Surrogate-model predictions

We ran ML-estimated HSE06 on Li on Hf's site next to Zn on Hf's site in HfZrO4 [Pc] (an ordered alloy) (remark: shallow levels aren't counted) and found that its E(-3/-5) - E_VBM is 2.15 eV.